Rough figures, taken from calculations and perturbed at random.

The approximate HSE06 prediction for the metastable (4+/3+) level's depth below the conduction band minimum of a complex of nitrogen substituting for oxygen and sodium substituting for zinc in wurtzite zinc monoxide (remark: N_O–Na_Zn(+4) may not be converged) is 1.25 eV.
Property: ΔΦ_Bn; system: substitutional Sn on Si site 11 (7 Ti and 2 Si neighbors) in the film of the amorphous Ti0.50Si0.50/Si contact (sample 17); approximate r²SCAN (VASP, relaxed, spin orbit: False) value: about 0.08 eV.
Approximate r²SCAN | O (interstitial) at the boundary between the Si0.5Ge0.5 layer and the underlying Si(110) (1.19×10¹⁴ per cm²) (remark: the alloy is an ordered stand-in) | relative solute energy in bulk Si0.5Ge0.5 (solute in bulk Si taken as zero) | -0.3 eV
Modelling migration of the hydrogen interstitial in zinc-blende ZnS (F-43m, +1 charge state) with approximate HSE06, one finds that the three-dimensional migration energy is 0.58 eV.
Method: approximate r²SCAN; property: (0/1-) level relative to the valence band maximum; structure: vanadium (V, which isn't a vacancy) on Si's site next to interstitial F in 4H-SiC (P63mc); value: 1.24 eV.
Checked the approximate dielectric-dependent hybrid+SOC CBM of LaAl0.5In0.5O3 relative to CaSnO3 for the CaSnO3/LaAl0.5In0.5O3 heterojunction grown on SrTiO3(001) (remark: this method failed a lab check: barrier for electrons) and got about 1.75 eV.
The approximate r²SCAN+rVV10 result for the rigid work of separation of 1L-ZrSe3/In(101) (remark: the sheet didn't stay whole) is 1.4 J/m2.
The short answer is that the approximate r²SCAN grain boundary segregation energy for the lowest-energy site for Cr in Pt at 900 K is -0.19 eV.
As for the MoSTe/SnS2 vdW heterojunction (remark: unreliable, as it has next to no gap; this method failed a lab check: barrier for holes), the VBM of SnS2 relative to MoSTe with approximate r²SCAN+rVV10 with HSE06 band edges comes out at about -1.96 eV.
Note on the Zn0.9375Cd0.0625S/GaAs0.3125P0.6875 heterojunction grown on Al0.9375Ga0.0625P(110): VBM of Zn0.9375Cd0.0625S relative to GaAs0.3125P0.6875 with approximate HSE06+SOC is -1.31 eV.
According to approximate r²SCAN, the three-dimensional migration energy for migration of the beryllium interstitial in 3C-carborundum (F-43m, +2 charge state) equals 2.5 eV.
For the binding energy (neutral pair from neutral constituents, positive if bound) for a complex of strontium substituting for hafnium and titanium substituting for hafnium in ordered Hf0.5Zr0.5O2 (Pc, an ordered alloy) (remark: the host may rearrange around Sr_Hf–Ti_Hf(0)), the approximate HSE06 value is 0.77 eV.
Here the CBM of In0.25Ga0.75As relative to In0.8125Ga0.1875P for the In0.8125Ga0.1875P/In0.25Ga0.75As heterojunction grown on InP(001) is given by approximate HSE06+SOC as -0.51 eV.
The metastable (5+/4+) level relative to the valence band maximum for a complex of carbon substituting for oxygen and lanthanum substituting for zirconium in ordered Hf0.5Zr0.5O2 (Pc, an ordered alloy) (remark: the host may rearrange around C_O–La_Zr(+5); C_O–La_Zr(+5) may not be converged), according to approximate r²SCAN, is about 2.9 eV.
Turning to a complex of calcium substituting for gallium and magnesium substituting for gallium in monoclinic gallium sesquioxide, the approximate PBE0 (0/1-) level relative to the valence band maximum amounts to 1.83 eV.
The approximate r²SCAN prediction for the upper-bound migration barrier for 3D percolation of migration of the indium interstitial in α-quartz germanium(IV) oxide (P3121, +1 charge state) (remark: The lowest form's or the saddle's largest moves, in the smaller cell and then in HSE06, add up to over 0.8 Å, so HSE06's value is less sure) is 1.63 eV.
In the case of Si-site Sn at the junction of amorphous Mo0.33Si0.67 with Si (sample no. 1, layer 1, site no. 2, local environment: 2 Mo, 3 Si), the ΔΦ_Bn from approximate HSE06+SOC is about 0.3 eV.
